{"compound": "amorphous Co70Hf21Zr9 alloy", "method": "ML-r²SCAN", "remark": "a learned potential made the glass; the modulus is about 15% above a fully relaxed glass's", "modulus of elasticity [GPa]": 130}
{"compound": "B2S3", "space_group": "No. 199", "method": "ML-r²SCAN", "isotope-pure κ_ph at T = 300 K, averaged over directions (BTE, r2SCAN) [W m-1 K-1]": 1.41}
{"compound": "Bi4MgO8", "space_group": "No. 2", "system": "300 K", "method": "ML-r²SCAN", "isotopically pure lattice thermal conductivity [W m-1 K-1]": 1.46}
{"compound": "FeH6K3Li", "space_group": "No. 14", "method": "ML-HSE06", "estimated band-gap energy [eV]": 3.56}
{"compound": "MoMn2Cu3B3", "space_group": "Pmma", "method": "ML-r²SCAN", "shear modulus [GPa]": 115}
{"compound": "RbBaCaH3S", "space_group": "P4/nmm", "method": "ML-DD-RSH-CAM with spin-orbit coupling", "estimated band-gap energy [eV]": 4.77}
{"compound": "GeNi(112) surface", "space_group": "No. 141", "method": "ML-r²SCAN", "workfunction [eV]": 4.76}
{"compound": "ordered Mg0.5Zn0.5SiP2", "space_group": "No. 82", "method": "ML-r²SCAN", "high-frequency dielectric constant": 8.6}
{"compound": "O8Sn3Sr2", "space_group": "No. 12", "method": "ML-r²SCAN", "remark": "without LO-TO splitting", "highest Γ-point phonon frequency [cm-1]": 632}
{"compound": "Hf2La2O7", "space_group": "No. 227", "method": "ML-r²SCAN", "clamped-ion permittivity ε_∞ computed with the r2SCAN functional": 4.32}
{"compound": "MnIn31As31S", "space_group": "R3m", "method": "ML-r²SCAN+rVV10", "electron band mass [m_e]": 0.058}
{"compound": "Ag2Au3Pt2", "space_group": "No. 12", "method": "ML-r²SCAN", "shear modulus [GPa]": 36.3}
{"compound": "Sn5Te6(10-11) surface", "space_group": "No. 166", "method": "ML-r²SCAN", "specific surface energy [J m-2]": 0.24}
{"compound": "O12W3Y2", "space_group": "No. 60", "system": "Cl_{O} center", "method": "ML-r²SCAN with HSE06 band edges", "remark": "further charges may be stable", "transition level ε(0/+) measured from the VBM [eV]": 4.15}
{"compound": "amorphous Ge49Te34Se17", "method": "ML-r²SCAN+rVV10", "remark": "a learned potential made the glass", "dens. [g/cc]": 5.29}
{"compound": "a-(ZrO2)0.667(La2O3)0.149(SiO2)0.103(TiO2)0.08", "method": "ML-r²SCAN+rVV10", "remark": "a learned potential made the glass", "per-atom formation energy [eV/atom]": -3.63}